Machine-learning estimates for possibly hypothetical materials

| Compound | Space group | Theory | Formation energy [eV/atom] |
|---|---|---|---|
| Mg6Bi3As | Ia-3 | ML-r²SCAN | -0.42 |